| formula | space group | functional | remark | result |
|---|---|---|---|---|
| ordered Cd$_{0.8}$Zn$_{0.2}$S | R3m | ML-r2SCAN | - | hole mass 1.06 m_e |
| Ga$_{0.9}$La$_{0.1}$O$_{0.965}$N$_{0.357}$ glass | - | ML-r2SCAN | a learned potential made the glass | static dielectric constant 13.8 |
| 47.2HfO$_2$–40.4ZrO$_2$–10.1La$_2$O$_3$–2.2B$_2$O$_3$ glass (mol%) | - | ML-r²SCAN+rVV10 | a learned potential made the glass | formation energy -3.69 eV/atom |
| strontium rhodium silver silicide (SrRhAgSi) | Amm2 | ML-r2SCAN | - | plasma frequency 3.95 eV |
| tetragonal Nb$_3$B$_2$(100) on a fcc Ag(100) substrate, fit 4 | - | ML-r²SCAN+rVV10 | this method failed a lab check | work of separation 2.82 J/m² |
| lanthanum yttrium gallium oxide (La$_7$Y$_{24}$GaO$_{48}$) | R$\bar{3}$ | ML-HSE06 | - | predicted band gap 5.41 eV |
| barium radium chromium oxide (BaRaCr$_2$O$_8$) | R$\bar{3}$ | ML-r2SCAN | - | hole mass 6.1 m_e |
| ZnB2C8S8 | P-3m1 | ML-r²SCAN+rVV10 | - | energy of formation -0.11 eV/atom |